Surrogate-model predictions

1. zinc oxide (ZnO), defect pair of substitutional F on the O site and substitutional N on the O site: estimated HSE06 binding energy (positive if they attract) (F_O(+1) + N_O(-1) → F_O–N_O(0)) 0.58 eV
2. monoclinic HfO2 (space group P21/c), C on O's site next to W on Hf's site: ML-estimated HSE06 binding energy (positive if they attract) (Fermi level at the conduction band's bottom) -0.35 eV
3. 4H-SiC (space group P63mc), B on C's site next to Mg on Si's site: ML-estimated HSE06 binding energy (positive if they attract) (B_C(0) + Mg_Si(+1) → B_C–Mg_Si(+1)) 1.51 eV
4. gallium nitride (GaN), defect pair of substitutional Y on the Ga site and an interstitial F atom: ML-HSE06 binding energy (positive if they attract) (Y_Ga(0) + F_i(+1) → Y_Ga–F_i(+1)) 0.55 eV